* crystalline Nb3HfC4 on ZrO2, with 7 O/nm² at the interface: ML-r²SCAN (remark: a learned potential made the glass; this method failed a lab check) Φm,eff 3.9 eV
* largely disordered CrHf on ZrO2: ML-r²SCAN (remark: a learned potential made the glass; this method failed a lab check) Φm,eff 3.6 eV
* largely disordered LuZn on HfO2, with 4.5 O/nm² at the interface: ML-r²SCAN (remark: a learned potential made the glass; this method failed a lab check) Φm,eff 3.5 eV
* Ta3Be on ZrO2: ML-r²SCAN (remark: a learned potential made the glass; this method failed a lab check) Φm,eff 3.9 eV
* Cu3Ir on HfSiO4: ML-r²SCAN (remark: a learned potential made the glass; this method failed a lab check) Φm,eff 4.4 eV
* Be3Ti on amorphous HfO2 with 7 O/nm² between them: ML-r²SCAN (remark: a learned potential made the glass; this method failed a lab check) Φm,eff 3.7 eV
* BeMn on amorphous ZrO2: ML-r²SCAN (remark: a learned potential made the glass; this method failed a lab check) Φm,eff 3.9 eV
* LaRh on HfSiO4: ML-r²SCAN (remark: a learned potential made the glass; this method failed a lab check) Φm,eff 3.7 eV
* Zn3Mn on HfO2, with 7 O/nm² at the interface: ML-r²SCAN (remark: a learned potential made the glass; this method failed a lab check) Φm,eff 4.5 eV
* crystalline SnC on amorphous Al2O3: ML-r²SCAN (remark: a learned potential made the glass; this method failed a lab check) Φm,eff 4.2 eV
* largely disordered Ru3Sr on HfO2, with 7 O/nm² at the interface: ML-r²SCAN (remark: a learned potential made the glass; this method failed a lab check) Φm,eff 3.9 eV
* Co3Os on amorphous Al2O3: ML-r²SCAN (remark: a learned potential made the glass; this method failed a lab check) Φm,eff 4.5 eV
* largely disordered Ta3Mg on amorphous Al2O3: ML-r²SCAN (remark: a learned potential made the glass; this method failed a lab check) Φm,eff 3.7 eV
* Cu3Ni on amorphous ZrO2: ML-r²SCAN (remark: a learned potential made the glass; this method failed a lab check) Φm,eff 4.2 eV
* crystalline V3WN4 on HfSiO4, with 4.5 O/nm² at the interface: ML-r²SCAN (remark: a learned potential made the glass; this method failed a lab check) Φm,eff 5.6 eV
* Mg3La on HfO2, with 4.5 O/nm² at the interface: ML-r²SCAN (remark: a learned potential made the glass; this method failed a lab check) Φm,eff 3.3 eV